Estimates, from a fitted model

For the model, Nd3SmSc3BO12 gets an ML-estimated high-frequency dielectric constant of 4.0. For the model, Ca3MgBi2O9 gets an ML-estimated high-frequency dielectric constant of 4.5.